Approximate values from a learned model (not first-principles results):

According to ML-HSE06+D3, Al2 Au1 Cu1 S4 (I-42m) has a formation energy of -0.81 eV/atom.
At the ML-r²SCAN level, Au6 Ca1 Mg5 (P2/m) shows a formation energy of -0.62 eV/atom.